Every entry in this file is a machine-learned estimate of what the listed functional would return, not a calculated or measured result. Some random noise has been added.

ML-predicted r2SCAN meta-GGA interfacial segregation energy (energy at the preferred interface site, taking the semiconductor interior as zero) for Ge on a host lattice site at the interface that silicon(111) forms with gold (fcc) (remark: an idealized interface): about 0.0 eV.
The ML-predicted r2SCAN meta-GGA data give the dopant segregation energy for an interstitial Ni atom at the silicon(110) face beneath a layer of Hf₂Cu (relaxed from COD 1524980) (remark: an idealized interface) as -1.39 eV.
Within ML-predicted r2SCAN meta-GGA, the best-site segregation energy (interface minus semiconductor interior) for P on a host lattice site at the plane of contact between trimolybdenum silicide and silicon(110) (remark: an idealized interface) comes to -1.0 eV.
This section concerns the Hf interstitial sitting between the ScNi₂Ga film and the silicon(111) surface (remark: an idealized interface), whose dopant segregation energy in ML-predicted r2SCAN meta-GGA is about -2.4 eV.
ML-predicted r2SCAN meta-GGA puts the interface segregation energy (lowest-energy interface site minus semiconductor bulk site) for YGa₂ on silicon(100) with Ge at a site normally held by Si at the interface (remark: an idealized interface) at about 0.04 eV.
Here the segregation energy (energy change on moving the dopant from inside the semiconductor to its most stable interface site) for tin on silicon(110) with the Li interstitial at the interface (remark: an idealized interface) is given by ML-predicted r2SCAN meta-GGA as -0.4 eV.
For the dopant segregation energy (best interface site relative to the semiconductor interior, negative if the interface is preferred) for O at an interstitial site at the junction of dihafnium silicide (CuAl2 type) and germanium(100) (remark: an idealized interface), the ML-predicted r2SCAN meta-GGA value is about -2.2 eV.
For reference, the ML-predicted r2SCAN meta-GGA energy of segregation (dopant at the optimal interface site minus dopant in the semiconductor) for chromium monogermanide (FeSi type) on silicon(111) with the B-on-Si substitution at the interface (remark: an idealized interface) is about -0.1 eV.
Turning to the Zr interstitial at the junction of hafnium and silicon(110) (remark: an idealized interface), the ML-predicted r2SCAN meta-GGA interface segregation energy amounts to -2.4 eV.
Within the ML-predicted r2SCAN meta-GGA approximation, the dopant segregation energy (positive if the dopant prefers the semiconductor interior to every interface site) for interstitial Cl at the boundary between germanium(110) and a film of trimolybdenum silicide (remark: an idealized interface) takes the value about -3.0 eV.
We report the ML-predicted r2SCAN meta-GGA segregation energy (negative when the best interface site is more stable than a site inside the semiconductor) for the Bi-on-Si substitution sitting between the tungsten film and the SiGe(100) surface (remark: an idealized interface) as -0.6 eV.
ML-predicted r2SCAN meta-GGA puts the segregation energy (negative when the best interface site is more stable than a site inside the semiconductor) for the tin/germanium(111) interface with an extra Sc atom between lattice sites (remark: an idealized interface) at -2.2 eV.
[ML-predicted r2SCAN meta-GGA] The segregation energy (dopant energy at the best interface site minus that inside the semiconductor) for Te at a site normally held by Si at the interface of SiGe(110) with an overlayer of zinc (remark: an idealized interface) is about -1.94 eV.
Applied to Ti at an interstitial site at the boundary between germanium(111) and a film of Gd₅Si₃ (remark: an idealized interface), ML-predicted r2SCAN meta-GGA gives the interfacial dopant segregation energy as -3.6 eV.
When P on a host lattice site at an interface site in the HfW₂/silicon(110) stack (remark: an idealized interface) is treated with ML-predicted r2SCAN meta-GGA, the best-site segregation energy is -1.4 eV.
Checked the ML-predicted r2SCAN meta-GGA minimum segregation energy (interface minus semiconductor interior, at the most favourable site) for the lanthanum monosilicide/germanium(100) interface with Pt at an interstitial site (remark: an idealized interface) and got -2.76 eV.
